A machine-learned model estimated all of the following values to approximate the stated functional; they are not calculations or measurements. Some random noise has been added.

We report the ML-r2SCAN relaxed work of separation (cost per unit area of detaching the film, with the impurity on the more favourable face) for the Ca(111)/TiN(110) (rock salt structure) boundary decorated with a sheet density of 3.0e14 B atoms per cm² (remark: not checked against measurements) as 2.3 J/m2.
Result for TiN(001) on ZrO2(-111) (baddeleyite structure) with B at 0.45 monolayer coverage where the two meet (remark: this method failed a lab check: a work of adhesion's change between two substrates), ML-r2SCAN+rVV10 level, work of separation after relaxation: 1.62 J/m².
As for Sc(0001) deposited over C at a coverage of 1.60 ML on MgAl2O4(001) (spinel structure) (remark: this method failed a lab check: a work of adhesion's change between two substrates), the relaxed work of separation with ML-r2SCAN+rVV10 comes out at about 1.31 J/m².
Applied to the Mo(110)/MnP-type PtSi(111) junction incorporating S impurities at 9.0e14 cm⁻² (remark: not checked against measurements), ML-r2SCAN gives the work of separation as about 0.5 J/m2.
In ML-r2SCAN+rVV10, the relaxed separation energy per unit area associated with the Cu(111)/FeSi-type RhSi(001) junction incorporating N at a coverage of 1/2 ML (remark: this method has passed no lab check, and failed one on pairs that react) is 1.6 J/m2.
In the ML-r2SCAN+rVV10 description of the W(110)/ζ-Fe2N-type V2C(111) junction incorporating 3/4 ML of S (remark: this method has passed no lab check, and failed one on pairs that react), the work of separation is 2.3 J/m2.
The ML-r2SCAN value of the relaxed work of adhesion for the Ir(111)/HfO2(111) (baddeleyite structure) boundary decorated with an amount of O equivalent to 0.73 ML (remark: not checked against measurements) is 0.31 J/m2.
